Read every value below as a machine-learned estimate of what the stated method would give, not as a calculation or measurement. Some random noise has been added.

With the estimated DFT (r2SCAN) functional, the segregation energy (best interface site versus semiconductor bulk, negative values favour pile-up) for an interface between lanthanum oxide and silicon (001) containing an interstitial vanadium atom (remark: an idealized interface; a learned potential made the glass) works out to about -0.01 eV.
Method: estimated DFT (r2SCAN); property: segregation energy (dopant energy at the best interface site minus that inside the semiconductor); structure: the magnesium/SiGe (110) interface with Ga on a host lattice site (remark: an idealized interface); value: -0.6 eV.
The estimated DFT (r2SCAN) result for the interface segregation energy of a substitutional Te atom at the silicon (110) face beneath a layer of lanthanum (remark: an idealized interface) is -3.28 eV.
Our estimated DFT (r2SCAN) estimate of the energy of segregation (dopant at the optimal interface site minus dopant in the semiconductor) for an extra Mo atom between lattice sites at the interface of Hf₃Ge₂ on silicon (001) (remark: an idealized interface) is -2.8 eV.
If you need the segregation energy (energy change on moving the dopant from inside the semiconductor to its most stable interface site) for the Zn interstitial at the interface of scandium on germanium (111) (remark: an idealized interface), estimated DFT (r2SCAN) gives -3.59 eV.
Evaluating the best-site segregation energy (interface minus semiconductor interior) for ZrCr₂ (relaxed from COD 1524738) on silicon (001) with an interstitial F atom at the interface (remark: an idealized interface) with estimated DFT (r2SCAN) gives -1.86 eV.
This section concerns an extra Ta atom between lattice sites at an interface site in the V₃Ge/silicon (110) stack (remark: an idealized interface), whose minimum segregation energy (interface minus semiconductor interior, at the most favourable site) in estimated DFT (r2SCAN) is -2.64 eV.
In the case of the Hf₅Si₃/silicon (111) interface with a single Fe interstitial (remark: an idealized interface), the segregation energy (best interface site versus semiconductor bulk, negative values favour pile-up) from estimated DFT (r2SCAN) is -3.1 eV.
For the interface segregation energy (referenced to the dopant inside the semiconductor, negative if the best interface site attracts it) for the aluminum/germanium (111) interface with one B atom in place of a host Ge atom (remark: an idealized interface), the estimated DFT (r2SCAN) value is about -0.4 eV.
Result for one vanadium atom in an interstitial position at the interface that silicon (111) forms with lanthanum (fcc) (remark: an idealized interface), estimated DFT (r2SCAN) level, segregation energy: -0.86 eV.
Question: For one Zr atom in an interstitial position at the interface of silicon (111) with an overlayer of Mo₃Ge (A15) (remark: an idealized interface), what is the segregation energy (dopant energy at the best interface site minus that inside the semiconductor) in estimated DFT (r2SCAN)? Answer: -3.66 eV.
The estimated DFT (r2SCAN) number for the interfacial dopant segregation energy of the Al-on-Ge substitution sitting between the NbPtSi film and the germanium (001) surface (remark: an idealized interface) is -0.6 eV.
